Within ML-r²SCAN+rVV10, MoTe₄Br in P1̄, No. 2 is found to have a mean electron effective mass of 0.61 electron masses.
Within ML-r²SCAN+rVV10, KNaHfGeO₅ in Imm2, No. 44 is found to have a mean electron effective mass of 0.49 electron masses.
Within ML-DFT-r2SCAN, Sr5Sb4As6Pt5O25 in Pccm is found to have a mean electron effective mass of 0.95 electron masses.
Na₂MnCo₂Se₆ in C2/m, No. 12 was studied in ML-DFT-r2SCAN, where its mean electron effective mass equals 1.48 electron masses.
YbSbO₄ in Pm3̄m, No. 221 was studied in ML-DFT-r2SCAN, where its mean electron effective mass equals 21.4 electron masses.
Within ML-DFT-r2SCAN, CsBaNbS₄ in P2₁/m, No. 11 is found to have a mean electron effective mass of 1.65 electron masses.
Within ML-r²SCAN+rVV10, CaCdTe₂ in Cm, No. 8 is found to have a mean electron effective mass of 0.263 electron masses.
Sr2MnGaPdS7 in P1 was studied in ML-r²SCAN+rVV10, where its mean electron effective mass equals 2.01 electron masses.
Within ML-r²SCAN+rVV10, SrAl₂N₂H₁₀ in C2, No. 5 is found to have a mean electron effective mass of 0.75 electron masses.
Within ML-DFT-r2SCAN, La11Mg3Al3N16 in P1 is found to have a mean electron effective mass of 1.17 electron masses.
Within ML-DFT-r2SCAN, CaPdVN₅ in P1̄, No. 2 is found to have a mean electron effective mass of 1.51 electron masses.
Cs2PtI4 in P4/mmm was studied in ML-r²SCAN+rVV10, where its mean electron effective mass equals 0.71 electron masses.
Within ML-DFT-r2SCAN, Cd(HF)(MoF₆)₂ in I4₁/acd, No. 142 is found to have a mean electron effective mass of 18.4 electron masses.
Within ML-HSE06 with spin-orbit coupling where it matters, over all directions, C7H8BBrO3 in P-1 (carriers: electrons) is found to have a mean electron effective mass of 4.1 electron masses.
Within ML-r²SCAN+rVV10, C₂F₃CuN₄S in P2₁/c, No. 14 is found to have a mean electron effective mass of 8.2 electron masses.
Ba3VZn2Mo3F21 in P21/c was studied in ML-r²SCAN+U, where its mean electron effective mass equals 26.4 electron masses.